- NiGe3 in Im-3, Ge and Ni on each other's sites, charge: 0: ML-r2SCAN close anti-site pair energy 2.20 eV
- Al<sub>3</sub>Dy<sub>5</sub>RaGeO<sub>15</sub> in Pnma, #62: ML-HSE06 ε<sub>∞</sub> 3.62
- a-B<sub>0.45</sub>Hf<sub>0.37</sub>Ta<sub>0.11</sub>Mo<sub>0.07</sub>: ML-r2SCAN (remark: a learned potential made the glass) dens. 11.90 g/cm3
- URb<sub>5</sub>Te<sub>5</sub> in C2/m, #12: ML-HSE06 estimated VBM–CBM gap 1.23 eV
- Sc2Tc3Si in P63/mmc: ML-r2SCAN room-temperature resistivity 34.9 micro-ohm cm
- amorphous Ta10Te56Se34: ML-r2SCAN+rVV10 (remark: a learned potential made the glass) Young's modulus E 20.0 GPa
- Cu<sub>9</sub>Zn<sub>5</sub>Zr<sub>10</sub>La<sub>6</sub> in P-3, #147, (10-11) facet: ML-r2SCAN surface energy σ 1.36 J m-2
- Y<sub>4</sub>B<sub>3</sub>C<sub>4</sub> in P-1, #2, (2-10) facet: ML-r2SCAN E<sub>vac</sub> − E<sub>F</sub> 2.93 eV
- Fe4Ir2GaGe in P-4m2, (111) surface: ML-PBEsol E<sub>vac</sub> − E<sub>F</sub> 4.60 eV
- chromium trioxide in Ama2, #40, substitutional P impurity at the Cr site (P<sub>Cr</sub>): ML-r2SCAN+rVV10 with HSE06 band edges (remark: further charges may be stable) (0/-) CTL above the VBM 2.32 eV
- a-Si<sub>0.43</sub>Se<sub>0.43</sub>S<sub>0.14</sub>: ML-r2SCAN (remark: a learned potential made the glass) static relative permittivity 6.74
- cubic HoTl(110) grown on orthorhombic CsPbBr<sub>3</sub>(010): ML-r2SCAN+rVV10 (remark: this method failed a lab check) ideal work of separation (W<sub>sep</sub>) 1.15 J m-2
- Ag8CdIn2 in C2/m, (51-1) surface: ML-RPBE DFT (RPBE) adsorption energy for C* 4.32 eV
- K3BiSe4 in Pnma, (100) surface: ML-r2SCAN surface energy σ 0.21 J m-2
- BiSbTe<sub>3</sub> in P2/m, #10, substitutional N impurity at the Te site (N<sub>Te</sub>): ML-HSE06 (remark: further charges may be stable) (0/-) CTL above the VBM 0.00 eV
- In<sub>2</sub>NiO<sub>5</sub> in C2/c, #15: ML-r2SCAN+U and HSE06 ε<sub>∞</sub> 6.03